Estimated by a model fitted to DFT

Se_Si–O_Si in diamond cubic Si was studied in ML-predicted DFT-HSE06, where its binding energy E_b (positive if bound) for O_Si^• + Se_Si^• ⇌ (O_Si–Se_Si)^•• equals 2.27 eV.